Approximate values: calculated results with some random noise added.

If you need the migration barrier for 3D percolation for helium interstitial migration in fluorite-type cobalt disilicide, approximate r²SCAN gives about 3.1 eV.
Approximate r²SCAN migration barrier for 3D percolation for the zirconium–vacancy pair moving on the titanium sublattice in rock salt titanium carbide (remark: The C atoms round a vacancy of Ti can bond to each other in many ways, of which a search meets only some): about 5.4 eV.
Evaluating the work of separation for the palladium(111)–tetragonal zirconia-type zirconia(101) interface (remark: this method failed a lab check: a work of adhesion's change between two substrates) with approximate r2SCAN+rVV10 gives about 1.9 J m⁻².
The value we adopt for the approximate r²SCAN change in the band offsets of Al0.25Ga0.75N relative to GaN of Te in place of N at the interface of Al0.25Ga0.75N on GaN(0001) (2.85×10¹⁴ per cm²) is about 0.15 eV.
Property: conduction band discontinuity ΔEc (positive if higher in ZrS3); system: a bilayer with zirconium trisulfide on top of tin disulfide; approximate r2SCAN+rVV10 with HSE06 band edges value: -0.02 eV.
In this work, the Eb (isolated defects minus complex) for neutral defects for the Hf_Al-Y_Al complex in aluminum nitride (AlN) at the approximate HSE level is about 0.0 eV.
Approximate HSE predicts the Eb (isolated defects minus complex) for neutral defects for Hf on In's site next to interstitial F in bixbyite In2O3 (Ia-3) (remark: Hf_In–F_i can rearrange into a lower defect; F_i can rearrange into a lower defect) to be 2.64 eV.
When the Mg_Sc-V_Sc complex in cubic scandium oxide (remark: Mg_Sc–v_Sc(+1) can rearrange into a lower defect; the host may rearrange around Mg_Sc–v_Sc(+1); the host may rearrange around v_Sc(+1)) is treated with approximate HSE, the Eb (isolated defects minus complex) for Mg_Sc^0 + V_Sc^1+ ⇌ (Mg_Sc-V_Sc)^1+ is about 0.76 eV.
The predicted (4+/6+) thermodynamic transition level above the valence band edge for the N_O-V_O complex in cubic scandium oxide (remark: N_O–v_O(+6) may not be converged), using approximate PBE0, is 1.75 eV.
In approximate r2SCAN (VASP, relaxed), the segregation energy E_seg from the bulk associated with the As-for-Si substitution at plane 4, site 1 (4-fold coordinated by Si) in a-Zr0.50Si0.50-on-Si contact sample 1 is -0.42 eV.
Within the approximate HSE approximation, the (1−/0) thermodynamic transition level above the valence band edge for the Ta_Hf-V_Hf complex in HZO (HfZrO4) (Pc, monoclinic, an ordered alloy) (remark: the host may rearrange around Ta_Hf–v_Hf(0)) takes the value about 2.0 eV.
Using approximate HSE, we find that the dopant energy at the interface relative to that in bulk Si0.5Ge0.5 for In substituting for Ge or Si at the Si0.5Ge0.5/Si(110) heterointerface (1.19×10¹⁴ per cm²) (remark: the alloy is an ordered stand-in) is 0.06 eV.
If approximate r²SCAN is used for a B_Be center in wurtzite beryllium oxide (P63mc, hexagonal) (remark: B_Be(-4) can rearrange into a lower defect; B_Be(-4) may not be converged), the resulting (4−/3−) thermodynamic transition level above the valence band edge is about 7.15 eV.
Approximate r²SCAN puts the ΔE (replacing N in GaN atomic layer 6, with respect to the main interface site) for substitutional Te on the N site at the Al0.25Ga0.75N/GaN(0001) interface (2.85×10¹⁴ per cm²) at -0.02 eV.
The table lists the approximate r²SCAN grain boundary segregation free energy for the I impurity in Pt at T = 450 K as -1.2 eV.
The approximate HSE06 + spin-orbit coupling value of the segregation energy E_seg from the bulk for the Sb-for-Ge substitution at plane 3, site 1 (4-fold coordinated by Ge) in a-Ti0.50Ge0.50-on-Ge contact sample 2 is -0.9 eV.
